K1 Na2 O4 P1 (space group I-42m), N on the O site by an ML model of the study of a defect (r2SCAN, against HSE06's band edges) (remark: further charges may be stable) -> defect's formation energy in mid-gap, under the growth that favours it 1.75 eV
Ca2BiVO6 (space group Cmc21), Mo on V's site, in the growth that favours it most by ML-r2SCAN with HSE06 band edges (remark: further charges may be stable) -> formation energy with Fermi level in mid gap 0.23 eV